Estimates for ideal, clean interfaces

1. BeTe(110) with a c-BN(110) overlayer: ML-r2SCAN+rVV10 work of separation per unit area 0.24 J/m²
2. TaS3(10-2) with a TaAs(001) overlayer: ML-r2SCAN+rVV10 work of separation per unit area 2.89 J/m²
3. MgF2(110) with a CdGeAs2(101) overlayer: ML-r2SCAN+rVV10 work of separation per unit area 0.39 J/m²
4. Th(100) with a LaMg3(110) overlayer: ML-r2SCAN+rVV10 work of separation per unit area 1.78 J/m²
5. HfSi2(101)–Be(0001) interface: ML-r2SCAN+rVV10 (remark: this method has passed no lab check, and failed one on pairs that react) interface separation energy 2.19 J/m²
6. TiO2-ended BaTiO3(001)–Ce(111) interface: ML-r2SCAN+rVV10 (remark: this method failed a lab check: a work of adhesion's change between two substrates) interface separation energy 2.92 J/m²
7. SnS2(0001) with a KErTe2(10-14) overlayer: ML-r2SCAN+rVV10 work of separation per unit area 0.28 J/m²
8. AgCuS(010) with a ThRh3(100) overlayer: ML-r2SCAN+rVV10 (remark: this method failed a lab check: work of separation) work of separation per unit area 3.31 J/m²